Properties predicted by machine learning for known or invented materials (not first-principles results)

ML-r2SCAN meta-GGA run on NdVP (I4_1md, No. 109) finished: bare plasma frequency ωpl = 2.0 eV
ML-r2SCAN meta-GGA run on Fe(O2)2 (P2/m) finished: bulk modulus B0 = 23 GPa
ML-r²SCAN+rVV10 run on glassy Sb–Te–S (15 at.% Sb, 8 at.% Te and 77 at.% S) (remark: a learned potential made the glass) finished: modulus of elasticity = 14 GPa
ML-r²SCAN+rVV10 run on 2L-La2GeCl2 (SG 166) (remark: this method failed a lab check) finished: interlayer separation energy = 0.23 J m-2
ML-HSE06 hybrid DFT run on RaZrV2O8 (P-3m1, No. 164) finished: electronic contribution to the dielectric constant = 3.4
ML-r²SCAN+rVV10 run on lithium oxide (P6_3/mmc, No. 194), (0001)-oriented surface finished: ionisation energy = 3.6 eV
ML-r²SCAN with HSE06 band edges run on PdH on InP(110) (remark: this method failed a lab check) finished: Schottky barrier height for electrons = 0.4 eV
ML-r²SCAN+rVV10 run on glassy As–Te–S (8 at.% As, 77 at.% Te and 15 at.% S) (remark: a learned potential made the glass) finished: density = 5.3 g/cm^3